SiGe (62.5% Ge)/SiGe (75% Ge) heterostructure (substrate: Ge(110)) | ML-HSE06 + SOC (remark: this method failed a lab check) | conduction-band edge of Si0.25Ge0.75 above that of Si0.375Ge0.625 0.05 eV
triclinic Pb7InZr8O24 (space group P1) | ML-r2SCAN meta-GGA | heat of formation -2.70 eV per atom
Mo, dilute Ag dopant | ML-r2SCAN meta-GGA | impurity solution energy relative to its pure element 1.98 eV
KO (111) [Cmce] contacted by SrNbO3 (100) [Pnma] | ML-r2SCAN+rVV10 with HSE06 band edges (remark: this method failed a lab check) | electron barrier height 1.91 eV
GaP (110) [F-43m] covered by ZnGa2O4 (110) [Fd-3m] | ML-r2SCAN+rVV10 with HSE06 band edges | valence-band edge of ZnGa2O4 above that of GaP -2.80 eV
orthorhombic Th9In20Fe3 (space group Pmm2) | ML-r2SCAN meta-GGA | bulk elastic modulus 74 GPa
a-Si0.52Al0.32La0.16O1.76 | ML-r2SCAN with HSE06's shift (remark: a learned potential made the glass; this method failed a lab check) | predicted Tauc bandgap Eg 6.60 eV
monoclinic Cs2SnGeTe4 (space group P21/c) | ML-r2SCAN+rVV10 (remark: without LO-TO splitting) | top zone-centre optical mode 237 cm-1
crystalline Co3Cd on amorphous Al2O3 with 4.5 O/nm² between them | ML-r2SCAN meta-GGA (remark: a learned potential made the glass) | unrelaxed work of adhesion 1.99 J m⁻²
a-SiMgOxNy (Si:Mg = 61:39, O:N = 71:29) | ML-HSE06 hybrid DFT (remark: a learned potential made the glass) | predicted gap with tail states 4.32 eV
CoGe2P2Pd7 (space group Pm-3n) | ML-r2SCAN meta-GGA | bulk elastic modulus 156 GPa
triclinic MoPd2Rh4S11 (space group P-1) | ML-r2SCAN meta-GGA | average linear thermal expansivity at T = 300 K 6.9 10⁻⁶/K
orthorhombic V12ZnGa3 (space group Pmmm) | ML-r2SCAN meta-GGA | free-carrier plasma frequency 1.95 eV
orthorhombic Cr3Li (space group Pnma), (Li_Cr + Cr_Li) defect complex, charge: 0 | ML-r2SCAN meta-GGA | E_f (close antisite pair) 0.52 eV
Ti3Au/GaP (001) interface | ML-r2SCAN with HSE06 band edges (remark: this method failed a lab check) | electron barrier height 1.06 eV
ScAuSn (110) [F-43m] covered by KTaO3 (110) [Pm-3m] | ML-r2SCAN+rVV10 with HSE06 band edges | valence-band edge of KTaO3 above that of ScAuSn -3.89 eV